Neural-network predictions

ML-r2SCAN run on Ni4Pt3 in I4/mmm, No. 139, (112) slab finished: work function = 4.85 eV
ML-r2SCAN run on La2Zn5Al in Cmcm, (041) surface finished: work function = 3.45 eV
ML-r2SCAN run on Ga8Fe6BC in P4/mmm, No. 123, (210) slab finished: work function = 4.47 eV
ML-r2SCAN run on Sn2Cu in Pbcn, No. 60, (001) slab finished: work function = 4.29 eV
ML-PBEsol run on CrCoB8 in P2_12_12, No. 18, (111) slab finished: work function = 4.98 eV
ML-PBEsol run on TiTaB4 in P6/mmm, No. 191, (21-30) slab finished: work function = 4.35 eV
ML-r2SCAN run on Ba3FeN3 in P6_3/m, No. 176, (10-11) slab finished: work function = 1.98 eV
ML-r2SCAN run on SrMg2Zn2 in C2/m, (010) surface finished: work function = 3.35 eV
ML-r2SCAN run on Mg3Ca2Sn in P4/mmm, No. 123, (100) slab finished: work function = 3.03 eV
ML-r2SCAN run on Ta4MnPtSe4S8 in Cmce, (120) surface finished: work function = 5.47 eV
ML-r2SCAN run on ZrSn in P2_13, No. 198, (100) slab finished: work function = 3.94 eV
ML-r2SCAN run on Ti2Sn5Pd4Au9 in P6/mmm, No. 191, (10-12) slab finished: work function = 4.57 eV